ML-HSE06+SOC gives Si0.53125Ge0.46875/Ge on Si0.28125Ge0.59375Sn0.125(001) (remark: this method failed a lab check) a conduction band lineup (Ge measured from Si0.53125Ge0.46875) of 0.3 eV.

ML-HSE06 predicts that LaTeO4F in C2/m, no. 12 has an electronic dielectric constant of 2.7.

ML-r2SCAN+rVV10 with HSE06 band edges predicts that PrMg(111) (Pm-3m) on CdAs2(100) (I4_122), lattice match 2 (remark: this method failed a lab check; 4f levels left out) has an electron Schottky barrier of 0.0 eV.

ML-r2SCAN+rVV10 gives a TiC2(110) slab in Immm, no. 71 a work function of 4.0 eV.

ML-r²SCAN predicts that an Y3TiSb2Pd6Rh2Au2(001) slab in P-1, no. 2 has a surface formation energy of 1.1 J m⁻².

ML-DD-RSH-CAM predicts that Ca-site Mn in Ca2GeS4 in P2_1, no. 4 (remark: further charges may be stable) has a (+1/0) donor level above the valence band of 0.6 eV.

ML-r²SCAN gives a-TiYSiScOx (Ti:Y:Si:Sc = 59:20:13:8) (remark: a learned potential made the glass) a predicted energy gap including band tails of 3.1 eV.

ML-HSE06+SOC predicts that the interface of Zn0.9375Cd0.0625S0.6875Te0.3125 with SiSn (3.125% Sn) grown on Al0.5Ga0.5As(001) (remark: this method failed a lab check) has a conduction band lineup (Si0.96875Sn0.03125 measured from Zn0.9375Cd0.0625S0.6875Te0.3125) of -0.6 eV.